ML estimates for possibly hypothetical materials (not calculations):

Calculations on amorphous Fe13Ge15Se72 with ML-r²SCAN (remark: a learned potential made the glass) yield a static dielectric constant of 9.
With ML-r²SCAN, we obtain for amorphous Si₆₀C₁₃N₂₁H₆ (at.%, 2.093 g/cm3) (remark: a learned potential made the glass) a static dielectric constant of 12.
With ML-r²SCAN, we obtain for amorphous Si₀.₈₆P₀.₁₄O₁.₀₅₇N₀.₆₇₆ (remark: a learned potential made the glass) a static dielectric constant of 5.6.
Calculations on amorphous (GeO₂)₀.₆₅₉(SiO₂)₀.₂₅₉(B₂O₃)₀.₀₈₁ with ML-r²SCAN (remark: a learned potential made the glass) yield a static dielectric constant of 4.9.
With ML-r²SCAN, we obtain for amorphous (HfO₂)₀.₃₈(SrO)₀.₃₅(ZrO₂)₀.₂₇ (remark: a learned potential made the glass) a static dielectric constant of 17.
Calculations on amorphous Ta36As14Se50 with ML-r²SCAN (remark: a learned potential made the glass) yield a static dielectric constant of 17.
Calculations on amorphous Ge₃₀Te₁₂Se₅₈ with ML-r²SCAN (remark: a learned potential made the glass) yield a static dielectric constant of 10.
Calculations on amorphous Si77Mg14Al9 oxide with ML-r²SCAN (remark: a learned potential made the glass) yield a static dielectric constant of 4.8.
Calculations on amorphous Si61Ca39 oxynitride with 71% N with ML-r²SCAN (remark: a learned potential made the glass) yield a static dielectric constant of 11.
Calculations on amorphous Zr82La18 oxynitride with 7% N with ML-r²SCAN (remark: a learned potential made the glass) yield a static dielectric constant of 25.
Calculations on amorphous (SnO₂)₀.₄₅₆(Ga₂O₃)₀.₁₆₅(SiO₂)₀.₂₇₈(In₂O₃)₀.₁₀₁ with ML-r²SCAN (remark: a learned potential made the glass) yield a static dielectric constant of 11.
Calculations on amorphous (Ta₂O₅)₀.₇₅₄(WO₃)₀.₂₄₆ with ML-r²SCAN (remark: a learned potential made the glass) yield a static dielectric constant of 18.
Calculations on amorphous (Nb₂O₅)₀.₃₇(La₂O₃)₀.₃₅(Sc₂O₃)₀.₂₈ with ML-r²SCAN (remark: a learned potential made the glass) yield a static dielectric constant of 23.
Calculations on amorphous (TiO₂)₀.₅₇(SiO₂)₀.₃(ZrO₂)₀.₁₃ with ML-r²SCAN (remark: a learned potential made the glass) yield a static dielectric constant of 16.
With ML-r²SCAN, we obtain for amorphous Al₀.₄₃B₀.₃Si₀.₂₇O₁.₂₃N₀.₂₇ (remark: a learned potential made the glass) a static dielectric constant of 6.1.
Calculations on amorphous Te58La33Co9 oxide with ML-r²SCAN (remark: a learned potential made the glass) yield a static dielectric constant of 18.
Calculations on amorphous Si₄₄H₅₆ (at.%, 1.927 g/cm3) with ML-r²SCAN (remark: a learned potential made the glass) yield a static dielectric constant of 9.
With ML-r²SCAN, we obtain for amorphous Hf96Y4 oxynitride with 50% N (remark: a learned potential made the glass) a static dielectric constant of 25.
Calculations on amorphous Hf46Ti43Co11 oxide with ML-r²SCAN (remark: a learned potential made the glass) yield a static dielectric constant of 22.
With ML-r²SCAN, we obtain for amorphous Sb₃₆Te₁₅S₄₉ (remark: a learned potential made the glass) a static dielectric constant of 28.
Calculations on amorphous (HfO₂)₀.₅₅₁(P₂O₅)₀.₂₃₉(La₂O₃)₀.₂₁ with ML-r²SCAN (remark: a learned potential made the glass) yield a static dielectric constant of 14.
Calculations on amorphous Si₀.₉₆Ca₀.₀₄O₀.₇₈₄N₀.₇₈₄ with ML-r²SCAN (remark: a learned potential made the glass) yield a static dielectric constant of 6.6.
With ML-r²SCAN, we obtain for amorphous Si₀.₈₈Zr₀.₀₆B₀.₀₆O₀.₉₆₅N₀.₆₇ (remark: a learned potential made the glass) a static dielectric constant of 6.2.
Calculations on amorphous Si44K31Fe17Li8 oxide with ML-r²SCAN (remark: a learned potential made the glass) yield a static dielectric constant of 6.7.